Pr2O2(CN2) [No. 164] by ML-r2SCAN => gap to the next-higher conduction band 0.88 eV
AuFe2Se3 [Cmcm], (130) surface by ML-r2SCAN+rVV10 => isotropic part of the surface stress tensor (positive for tension) 0.13 N/m
Nb13Pd3 [No. 38] by ML-r2SCAN => R(650 nm) 68.2 %
Ga2ZrIn4 [No. 139] by ML-r2SCAN => Fermi-level density of states 0.415 per eV per atom
Si5Ni6Pd4S20 [No. 2] by ML-r2SCAN and HSE06 => sum of IR intensities 5890 km/mol
La3NiGe3 [P6322] by ML-r2SCAN => spin polarization P of the electric current 7 %
Sc4Pt3Sn [R-3m] by ML-r2SCAN => bandwidth of hyperbolic dispersion 0.000 eV
V3MnCr2Se6 [No. 12] by ML-r2SCAN => root-mean-square Fermi velocity 1.64 ×10⁵ m/s
Pt4Ir2ZnGa [P-4m2] by ML-r2SCAN => wavelength of the dip in reflectivity 640 nm
CuGaTeSe [No. 24], Cr replacing Ga (CrGa) by ML-r2SCAN+rVV10, against HSE06's band edges => ionisation energy of the defect's deepest level with respect to the closer band edge 0.433 eV
Ba3BiTe2 [Immm] by ML-r2SCAN+rVV10 => bandwidth of hyperbolic dispersion 0.281 eV
Sr2PtCu [No. 11] by ML-r2SCAN => imaginary dielectric function ε_2 (interband only) at 2 eV 11.8